Q: What does ML-DFT-PBEsol give for the (0001) surface of ZrRu6P4 (P-6m2)?
A: The E_vac − EF is 4.39 eV.

Q: What does ML-r2SCAN with HSE06 band edges give for Bi on In's site in InGaN2 (Pmc21) (remark: further charges may be stable)?
A: The acceptor level (0/1-) above Ev is 2.22 eV.

Task: estimate the ML-DFT-r2SCAN result for non-crystalline 53.8Ta2O5·46.2ZrO2 (remark: a learned potential made the glass).
Answer: DC dielectric constant 20.1

Q: What does ML-DFT-r2SCAN give for non-crystalline 59.6Al2O3·15.8Ta2O5·15.8TiO2·8.8SiO2 (remark: a learned potential made the glass)?
A: The ΔEf is -3.07 eV/atom.

Task: estimate the ML-r2SCAN+rVV10 result for Ba4Au6As12Te (I-43m).
Answer: bulk modulus B0 56 GPa

Q: What does ML-DFT-HSE06 give for C10H6I6HgN2 (P-1)?
A: The predicted bandgap energy is 2.62 eV.

Q: What does ML-DFT-r2SCAN give for a dilute Si solute in Cr (Im-3m)?
A: The ΔH_sol (elemental solute reference) is -0.51 eV.

Task: estimate the ML-DFT-r2SCAN result for NaBa2GaSe4 (Pnma).
Answer: effective mass of electrons 0.59 m0